Within ML-DD-r2SCANH with spin-orbit coupling, sodium tantalum telluride (Na₅TaTe₅) (space group C2/m) is found to have a predicted Eg of 1.23 eV.

Within ML-DFT-HSE06, cadmium beryllium sulfide (Cd₄BeS₅) (space group P4₂/mcm) is found to have a predicted Eg of 2.39 eV.

Zn₇Si₄Ag₂Se₂S₈ (space group Cc) was studied in ML-DFT-HSE06, where its predicted Eg equals 2.04 eV.

La14Bi7Sb3O36 (space group P-1) was studied in ML-DD-r2SCANH with spin-orbit coupling, where its predicted Eg equals 3.05 eV.

AuNO₄ (space group Pnma) was studied in ML-GW (G0W0@r2SCAN), where its predicted Eg equals 4.11 eV.

Ba₄Sb₂Se (space group Fd3̄m) was studied in ML-DFT-HSE06, where its predicted Eg equals 1.49 eV.

Ni2ZrSeO6 (space group R3) was studied in ML-DFT-HSE06, where its predicted Eg equals 3.95 eV.

Sm₄CoH₃₀C₁₁N₁₅O₅ (space group R3̄m) was studied in ML-DFT-HSE06 (remark: 4f levels left out), where its predicted Eg equals 5.69 eV.